A fitted model's guesses

a GdGaO₃(100) [Pnma]/NiSi₃P₄(102) [I4̄2m] junction was studied in ML-r²SCAN+rVV10 with HSE06 band edges (remark: 4f levels left out), where its valence band offset E_v(GdGaO₃) − E_v(NiSi₃P₄) equals -4.0 eV.
Within ML-DFT (r2SCAN), Cu₄MoPd₅ (space group P4/mmm, tetragonal) is found to have an unscreened plasma frequency of 5.4 eV.
Within ML-r²SCAN+rVV10, BF₃S₂ (space group C2/c, monoclinic) is found to have a CBM effective mass of 1.7 m_0.
Within ML-DFT (r2SCAN), N₃NbSr₂ (space group C2/c, monoclinic) (calculated at 300 K) is found to have a lattice thermal conductivity κ_pure of isotopically pure material of 2.3 W m⁻¹ K⁻¹.
the Si₁₋ₓSnₓ (x = 0.125)/Si₁₋ₓGeₓ (x = 0.21875) heterojunction on Si₀.₂₅Ge₀.₇₅(001) was studied in ML-HSE06 with spin–orbit coupling (remark: this method failed a lab check), where its conduction band offset E_c(Si₀.₇₈₁₂₅Ge₀.₂₁₈₇₅) − E_c(Si₀.₈₇₅Sn₀.₁₂₅) equals -0.1 eV.
As on O's site in YMgAsO (space group P4/nmm) was studied in ML-DD-RSH-CAM (remark: further charges may be stable), where its (0/-1) defect level above the top of the valence band equals 1.6 eV.
Within ML-r²SCAN+U+rVV10, C₂H₁₈FeN₂O₁₂S₂ (space group P1̄, triclinic) is found to have a m_h* of 30 m_0.
Interstitial H in In₂O₇Ti₂ (space group C2/m, monoclinic) was studied in ML-DD-RSH-CAM (remark: further charges may be stable), where its (+1/0) defect level above the top of the valence band equals 4.9 eV.
Ag2MnSiSe4 (space group P1) was studied in ML-hybrid DFT (HSE06), where its predicted band gap E_g equals 2.1 eV.
monolayer BiOBr on Td-WTe2 was studied in ML-r²SCAN+rVV10, where its unrelaxed work of separation W_sep equals 0.2 J m⁻².
Within ML-DFT (r2SCAN), the (110) surface of Y6Tl2N (space group Fm-3m) is found to have a workfunction of 3.2 eV.
Within ML-r²SCAN+rVV10 with HSE06 band edges, P63/mmc Tm(0001) on Fm-3m K2Te(111), fit 2 (remark: this method failed a lab check; 4f levels left out) is found to have an electron barrier height of 0.0 eV.
A dilute Sn impurity in Ga (space group I4₁/amd, tetragonal) was studied in ML-DFT (r2SCAN), where its enthalpy of solution from the pure element equals 0.7 eV.
Within ML-RPBE, In₃MoSn₆V₂(100) surface (space group P4₂/mnm, tetragonal) is found to have a RPBE adsorption energy of H of -0.1 eV.
Ag₃AlBaMg₃PbPt₂ (space group Pmmn, orthorhombic) was studied in ML-DFT (r2SCAN), where its predicted band gap E_g equals 0.0 eV.
Within ML-DFT (r2SCAN), LiRh₇SbSc (space group Pmma, orthorhombic) is found to have a mean linear CTE at 300 K of 11 ppm/K.
P-4m2 Si3Ge(110) [diamond structure (100)] on Pnma BaSi2O5(100) was studied in ML-r²SCAN+rVV10 with HSE06 band edges, where its valence band offset E_v(Si₃Ge) − E_v(BaSi₂O₅) equals 4.1 eV.
CuGa₅LaNi (space group P4/m, tetragonal) was studied in ML-DFT (r2SCAN), where its unscreened plasma frequency equals 4.7 eV.
F₁₀NbS₃ (space group Cmcm, orthorhombic) was studied in ML-r²SCAN and HSE06, where its total (electronic + ionic) dielectric constant equals 5.1.
the amorphous YO₁.₂₉N₀.₁₄/ML MoTe₂ insulator-semiconductor interface was studied in ML-r²SCAN with hybrid band edges (remark: a learned potential made the glass; this method failed a lab check), where its conduction band offset E_c(Y₁O₁.₂₉N₀.₁₄) − E_c(MoTe₂) equals 2.6 eV.
the KTaO₃/KₓAg₁₋ₓNbO₃ (x = 0.5) heterojunction on NdGaO₃(001) was studied in an ML model of a dielectric-dependent hybrid with spin–orbit coupling (remark: this method failed a lab check), where its valence band offset E_v(KTaO₃) − E_v(K₀.₅Ag₀.₅NbO₃) equals -0.8 eV.
Within an ML model of a learned potential, amorphous 58.3SiO₂–19Y₂O₃–22.6MgO (mol%) is found to have a mass density ρ_m of 3.5 g/cm3.
Within ML-DFT (r2SCAN), Ag₃Au₃Mg₂Ni₂(011̄2) surface (space group R3m, rhombohedral) is found to have a workfunction of 4.4 eV.
The (331) surface of Ga4P3N (space group P-43m) was studied in ML-r²SCAN+rVV10, where its γ_surf equals 1.1 J m⁻².
an amorphous SiO₂/HfO₂ stack with an oxide layer whose cations are 50% gadolinium and 50% molybdenum was studied in ML-DFT (r2SCAN) (remark: a learned potential made the glass; this method failed a lab check; the HfO2 is largely crystalline), where its ΔV_th equals -0.28 V.
Within ML-hybrid DFT (HSE06), Li₆LuN₃ (space group R3̄m, rhombohedral) is found to have a predicted band gap E_g of 2.6 eV.
Within an ML model of a dielectric-dependent hybrid with spin–orbit coupling, the LaGaₓSc₁₋ₓO₃ (x = 0.25)/LaₓY₁₋ₓScO₃ (x = 0.5) heterojunction on LaScO₃(001) (remark: this method failed a lab check) is found to have a conduction band offset E_c(La₀.₅Y₀.₅ScO₃) − E_c(LaGa₀.₂₅Sc₀.₇₅O₃) of -0.1 eV.
Within ML-DFT (r2SCAN), Ag₅CuGe₂Hg₂S₈Te₄ (space group Pm, monoclinic) (remark: without LO-TO splitting) is found to have a highest phonon wavenumber at q = 0 (without LO–TO splitting) of 373 cm-1.
In2Ge3P6Pb (space group P-3m1) was studied in ML-DFT (r2SCAN), where its unscreened plasma frequency equals 1.7 eV.
Within ML-DFT (r2SCAN), ScPt3 on InGaP2(001) is found to have an interfacial energy σ of 0.3 J m⁻².
a-Bi₂₉Te₇₁ was studied in ML-r²SCAN+rVV10 (remark: a learned potential made the glass), where its tensile modulus equals 21 GPa.
InN₃W (space group I2₁2₁2₁, orthorhombic) (calculated at 300 K) was studied in ML-DFT (r2SCAN), where its lattice thermal conductivity κ_pure of isotopically pure material equals 12 W m⁻¹ K⁻¹.